ML-r2SCAN+rVV10 predicts that Cs2MgGeBr6 (space group R3) has a formation energy of -1.54 eV/atom.
ML-r2SCAN+rVV10 with HSE06 band edges gives the MoSe2(0001)/BaO(100) heterointerface a valence offset (film less substrate) of -0.25 eV.
ML-r2SCAN with HSE06's shift gives melt-quenched amorphous (ZnO)0.736(SiO2)0.228(Al2O3)0.036 (remark: a learned potential made the glass; this method failed a lab check) a predicted Tauc gap of 3.19 eV.
ML-r²SCAN gives LaPt5Sn2 (space group #71) a formation energy of -0.70 eV/atom.
ML-r²SCAN predicts that the Li6LaNb3O12 (100) surface (space group #1) (from the bulk band edges) has an ionization energy of 6.23 eV.
ML-r²SCAN gives the KNi3In4 (0001) surface (space group #166) a work function of 1.91 eV.
ML-HSE06+SOC predicts that the GaSb–In0.3125Al0.6875As0.625Sb0.375 heterointerface (substrate: GaSb(001)) (remark: this method failed a lab check) has a hole barrier from the first layer into the second of 0.52 eV.
ML-r2SCAN+rVV10 gives melt-quenched amorphous Sn16Se84 (remark: a learned potential made the glass) a formation energy of -0.08 eV/atom.
ML-r²SCAN predicts that Ba2SrLi4P4 (space group #10) has an electronic permittivity of 7.46.
ML-RPBE predicts that the Fe11RhP4 (100) surface (space group #1) has an adsorption energy of H by RPBE of -0.45 eV.
ML-r2SCAN with HSE06 band edges predicts that a missing indium atom (v_{In}) in Sr5In6Cu2O17 (space group #81) (in the growth that favours it most) (remark: further charges may be stable) has a formation energy with Fermi level in mid gap of 3.82 eV.
ML-r2SCAN+rVV10 with HSE06 band edges gives Bi(0001)/monolayer GaSe (remark: this method failed a lab check) an electron barrier of 0.64 eV.
ML-r2SCAN+U gives GeNb3O8 (space group #8) a predicted band gap of 0.28 eV.
ML-r²SCAN predicts that a-Co59Al17P24 (remark: a learned potential made the glass; the modulus is about 15% above a fully relaxed glass's) has a Young's modulus of 175 GPa.
ML-r2SCAN+U gives Fe and Mn on each other's sites in MnFeF5 (space group Cmcm) (charge: 0) an energy to exchange two nearby atoms of 0.71 eV.
ML-HSE06 predicts that a nitrogen-for-oxygen substitution (N_{O}) in magnesium telluromolybdate (MgMoTeO6) (space group #18) (remark: further charges may be stable) has a transition level above valence band (0/-1) of 1.33 eV.
ML-HSE06 predicts that a (100) slab of scandium orthophosphate (ScPO4) (space group #14) (from the bulk band edges) has an ionization energy of 8.88 eV.
ML-r2SCAN+rVV10 gives ordered Cs0.5Na0.5EuSb (space group #99) a mean electron effective mass of 0.59 m_e.
ML-r²SCAN predicts that the Zr2Si/ZnO(000-1) contact has an interface energy of -4.21 J/m².
an ML model of a learned potential gives amorphous Y53Al28Ge11Ta8 oxide a density of 4.81 g/cm³.
ML-r²SCAN predicts that amorphous Zr91Al9 oxynitride with 41% N (remark: a learned potential made the glass) has a static dielectric constant of 27.4.
ML-r²SCAN predicts that the amorphous HfO2/largely disordered CdPt interface (remark: a learned potential made the glass) has a unrelaxed work of separation of 1.41 J/m².
ML-r²SCAN predicts that Y4ThNiPd4Au (space group P-62m) has a shear modulus of 26.9 GPa.
ML-r2SCAN with HSE06 band edges predicts that the Ni2In3/ZnO(0001) contact (remark: this method failed a lab check) has an electron barrier of -0.19 eV.